Surrogate-model predictions

With ML-HSE06, we obtain for the nearest-neighbour configuration of substitutional B on the Hf site and W occupying one Hf site in polar orthorhombic HfO2 (remark: shallow levels aren't counted) a E(-6/-7) − E_VBM of 5.95 eV.

With ML-predicted HSE06, we obtain for the first-neighbour pair formed by C occupying one N site and an interstitial Na atom in β-Si3N4 in P63/m (remark: shallow levels aren't counted) a position of the 0/-2 level above the VBM of 5.39 eV.

Calculations on As on O's site next to W on Hf's site in HfZrO4 in Pc (an ordered alloy) with surrogate HSE06 (remark: shallow levels aren't counted) yield a ε(-3/-4) above the valence band maximum of 5.23 eV.

Calculations on S substituting for C neighboring vanadium substituting for Si in 3C-silicon carbide with surrogate HSE06 (remark: shallow levels aren't counted) yield a (2+/1+) defect level above the top of the valence band of 0.91 eV.

With ML-predicted HSE06, we obtain for the 1NN complex of Ag at a site normally held by Zn with a single Br atom replacing O in wurtzite ZnO (remark: shallow levels aren't counted) a ε(+1/0) above the valence band maximum of 0.74 eV.

Calculations on a nearest-neighbor pair of a N_i interstitial and a W_Ca substitution in fluorite CaF2 with ML-estimated HSE06 (remark: shallow levels aren't counted) yield a ε(+3/+2) above the valence band maximum of 2.46 eV.

Calculations on a Mg_Al substitution paired with Sr substituting for Al in wurtzite AlN with ML-predicted HSE06 (remark: shallow levels aren't counted) yield a -1/-2 level relative to the VBM of 2.03 eV.

Calculations on chlorine at a carbon site beside an As_C substitution in cubic diamond (C) with surrogate HSE06 (remark: shallow levels aren't counted) yield a thermodynamic +1/0 level above the valence band of 2.57 eV.

With estimated HSE06, we obtain for the H interstitial next to one Mo atom in place of a host Si atom in hafnon, HfSiO4 (remark: shallow levels aren't counted) a ε(+2/+1) referenced to the valence band edge of 2.99 eV.

With ML-predicted HSE06, we obtain for the Cd_i-Fe_i complex in zinc-blende CdTe (remark: shallow levels aren't counted) a ε(+3/+2) referenced to the valence band edge of 0.27 eV.

Calculations on S on the O site next to a Sr atom occupying a Be site in wurtzite BeO in P63mc with surrogate HSE06 (remark: shallow levels aren't counted) yield a ε(+1/0) above the valence band maximum of 2.13 eV.

Calculations on a nearest-neighbor pair of Mo replacing an Al atom and substitutional Ge on the Al sublattice in α-Al2O3 with ML-predicted HSE06 (remark: shallow levels aren't counted) yield an energy of the -1/-2 transition above the valence band top of 6.6 eV.

With ML-predicted HSE06, we obtain for a nearest-neighbor pair of interstitial Ni and Sc in place of one Ti atom in rutile (TiO2) (remark: shallow levels aren't counted) a transition level for +3/+1 relative to the VBM of 0.29 eV.

Calculations on the C_Mg-F_O complex in rock-salt MgO with estimated HSE06 (remark: shallow levels aren't counted) yield an energy of the -2/-3 transition above the valence band top of 6.48 eV.

With surrogate HSE06, we obtain for Ti on Zn's site next to interstitial H in sphalerite (ZnS) (remark: shallow levels aren't counted) a location of ε(+3/+2) above the valence band edge of 0.82 eV.

Calculations on one Y atom in place of a host Ga atom as a nearest neighbour of an extra Ga atom between lattice sites in wurtzite GaN with surrogate HSE06 (remark: shallow levels aren't counted) yield a transition level above valence band (+3/+1) of 2.32 eV.

With ML-predicted HSE06, we obtain for a Na atom occupying a Zn site beside Cd replacing an In atom in InGaZnO4 in P2/m (an ordered alloy) (remark: shallow levels aren't counted) a +1/0 level, VBM-referenced of 0.2 eV.

With ML-estimated HSE06, we obtain for the C_O substitutional defect next to Ba on the Zr sublattice in m-ZrO2 (remark: shallow levels aren't counted) a transition level above valence band (+2/-1) of 3.34 eV.

With estimated HSE06, we obtain for an As_O substitution next to a Co_i interstitial in β-Ga2O3 (remark: shallow levels aren't counted) a E(+7/+5) − E_VBM of 0.53 eV.